Machine-learning estimates, not calculations

| Compound | Theory | Remark | Result |
|---|---|---|---|
| Y₅Si₃(101̄0) grown on CuInS₂(103) | surrogate r²SCAN+rVV10 | this method failed a lab check: work of separation | work of separation per unit area 2.8 J m-2 |
| W₂C(101) grown on NiMnSb(111) | surrogate r²SCAN+rVV10 | - | work of separation per unit area 4.1 J m-2 |
| Ru₅Si₃(100) grown on InSbS₃(001) | surrogate r²SCAN+rVV10 | this method failed a lab check: work of separation | work of separation per unit area 2.9 J m-2 |
| I41/amd Mo2N(001) on Fm-3m CrN(100) | surrogate r²SCAN+rVV10 | this method failed a lab check: work of separation | work of separation per unit area 4.2 J m-2 |
| TmAu(100) grown on TiAl(110) | surrogate r²SCAN+rVV10 | - | work of separation per unit area 2.8 J m-2 |
| Bi(0001) deposited on BaO-terminated BaZrO₃(001) (cubic perovskite type) | surrogate r²SCAN+rVV10 | this method failed a lab check: a work of adhesion's change between two substrates | interface separation energy 0.4 J m-2 |
| BaNbO₃(111) grown on ZnTiO₃(0001) | surrogate r²SCAN+rVV10 | this method failed a lab check: work of separation | work of separation per unit area 2.5 J m-2 |
| I41/amd Mo2N(101) on P63/mmc CuS(0001) | surrogate r²SCAN+rVV10 | - | work of separation per unit area 3.6 J m-2 |
| CdGeAs₂(101) grown on cubic CdS(110) | surrogate r²SCAN+rVV10 | - | work of separation per unit area 0.7 J m-2 |
| TaO₂(100) grown on BaMg₂P₂(0001) | surrogate r²SCAN+rVV10 | this method failed a lab check: work of separation | work of separation per unit area 0.8 J m-2 |
| Zr₂InN(0001) grown on Pd₂Si(0001) | surrogate r²SCAN+rVV10 | - | work of separation per unit area 4.4 J m-2 |
| ZrTe(101̄0) grown on cubic C(111) | surrogate r²SCAN+rVV10 | this method failed a lab check: work of separation | work of separation per unit area 2.2 J m-2 |
| Cu(111) grown on CsO(010) | surrogate r²SCAN+rVV10 | this method failed a lab check: work of separation | work of separation per unit area 0.6 J m-2 |
| V(110) deposited on IrO₂(101) (rutile type) | surrogate r²SCAN+rVV10 | this method has passed no lab check, and failed one on pairs that react | interface separation energy 6.3 J m-2 |
| TiH₂(101) grown on CaCd₂P₂(101̄1) | surrogate r²SCAN+rVV10 | this method failed a lab check: work of separation | work of separation per unit area 0.9 J m-2 |
| Mg(0001) deposited on Y-terminated YB₂(112̄1) (aluminium diboride type) | surrogate r²SCAN+rVV10 | this method has passed no lab check, and failed one on pairs that react | interface separation energy 1.3 J m-2 |